# Neural-network predictions

ML-HSE06 with spin–orbit coupling run on AlP0.8125As0.1875/Al0.875Ga0.125As0.4375P0.5625 grown on GaAs(001) (remark: this method failed a lab check) finished: barrier height for holes going from AlAs0.1875P0.8125 to Al0.875Ga0.125As0.4375P0.5625 = -0.2 eV
ML-r2SCAN+rVV10 run on monoclinic RuAu3P3 (#6) finished: G-modulus = 41 GPa
ML-HSE06 run on orthorhombic Zn2AlS2N (#36), (100) surface plane, from the bulk band edges finished: ionization potential (IP) = 6.7 eV
ML-r2SCAN run on orthorhombic Tb3As2Se (#71), (105) surface plane finished: specific surface energy = 0.8 J m⁻²